Estimates for ideal, clean interfaces

Crystal; Theory; Remark; Work of separation per unit area [J m⁻²]
hexagonal MgB2(0001)/cubic TiC(100) interface; ML-predicted r2SCAN+rVV10; -; 3.77
tetragonal FePt(100)/cubic Bi2Ir2O7(111) interface; ML-predicted r2SCAN+rVV10; -; 2.86
cubic ZnTe(111)A/trigonal Ge2Sb2Te5(0001) interface; ML-predicted r2SCAN+rVV10; -; 0.33
cubic Cs(110)/tetragonal Mo2N(001) interface; ML-predicted r2SCAN+rVV10; -; 0.77
cubic Co(111)/orthorhombic YGe(001) interface; ML-predicted r2SCAN+rVV10; -; 2.62
trigonal PbSb2O6(10-12)/orthorhombic CdP2(100) interface; ML-predicted r2SCAN+rVV10; -; 1.34
cubic YRh2(110)/cubic PdCu3(100) interface; ML-predicted r2SCAN+rVV10; -; 3.25
orthorhombic ZrSi(001)/cubic ScRh3(111) interface; ML-predicted r2SCAN+rVV10; -; 4.02
hexagonal ZrTe(11-20)/tetragonal ZrSiO4(100) interface; ML-predicted r2SCAN+rVV10; this method failed a lab check: work of separation; 0.65
cubic CuCl(110)/hexagonal Li3P(0001) interface; ML-predicted r2SCAN+rVV10; -; 0.37
tetragonal Sr3Ti2O7(001)/cubic MgIn2S4(100) interface; ML-predicted r2SCAN+rVV10; -; 0.54
Im-3m Ta(110) on P-3m1 CaZn2P2(10-11); ML-predicted r2SCAN+rVV10; this method failed a lab check: work of separation; 2.12
cubic Ti3AlN(110)/cubic Ir(111) interface; ML-predicted r2SCAN+rVV10; -; 5.81
monoclinic NbAs2(20-1)/orthorhombic RbO(011) interface; ML-predicted r2SCAN+rVV10; this method failed a lab check: work of separation; 0.56
cubic LaRh2(110)/orthorhombic La3TaO7(001) interface; ML-predicted r2SCAN+rVV10; this method failed a lab check: work of separation; 1.73
Fd-3m YIr2(110) on Pm-3m LaZn(110); ML-predicted r2SCAN+rVV10; -; 3.64